compound, symmetry, case, functional, remark, result
ZrₓSn₁₋ₓO₂ (x = 0.6) on top of Si, -, -, ML-r2SCAN with hybrid band edges, a learned potential made the glass; this method failed a lab check, CBO (Zr₀.₆Sn₀.₄O₂ relative to Si) 0.24 eV
MnAlO₂(BO₃), Cmc2₁, -, ML-r2SCAN, -, "directionally averaged lattice thermal conductivity κl at 300 K for a monoisotopic composition (Peierls–Boltzmann equation, r2SCAN) 17.2 W/m-K"
BaNpO₄, P4/nmm, -, ML-HSE06, -, hole effective mass 13.4 m_0
amorphous As65Al26Mg9 oxide, -, -, an ML model of a learned potential, -, volumetric mass density 3.33 g/cm3
PtCrHfO₆, P4₂nm, -, ML-r2SCAN+U and HSE06, -, εs 25.1
MgIn₆Te₄(310) surface, Cm, -, ML-r2SCAN+rVV10, -, surface energy σ 0.35 J/m^2
Mn6Ir3PtRh2, Immm, -, ML-r2SCAN, -, estimated band gap 0.00 eV
monoclinic MoO₂(100)/WC-type MoP(101̄0) stack, -, -, ML-r2SCAN+rVV10, this method failed a lab check, interface separation energy 1.40 J/m^2
Nb₂MoO₆, P3̄m1, -, ML-HSE06, -, high-frequency dielectric constant 8.6
Ba3CaSi2, Ibam, Ho on Ca's site, ML-r2SCAN with HSE06 band edges, further charges may be stable; 4f levels left out, (1+/0) thermodynamic transition level above the valence band edge 0.33 eV
RbRh₄O₆I, P6/mmm, -, ML-r2SCAN+rVV10, -, average electron effective mass 1.46 m_0
Sr₆SiO₈, Fm3̄m, -, ML-r2SCAN, -, rigidity modulus 55 GPa
Hf2NiP, P21/m, (10-1) surface, ML-r2SCAN, -, work function φ 3.79 eV
FePt₅As, P6₃/mmc, -, ML-r2SCAN, -, Drude plasma energy ħΩ_p 2.91 eV
amorphous Zr0.8Si0.2O2 on Si3Ge, -, -, ML-r2SCAN with hybrid band edges, a learned potential made the glass; this method failed a lab check, CBO (Zr₀.₈Si₀.₂O₂ relative to Si₃Ge) 1.58 eV
Pb(001) on C(111) (diamond structure), -, -, ML-r2SCAN+rVV10, this method failed a lab check, work of interfacial separation per unit area 0.43 J/m^2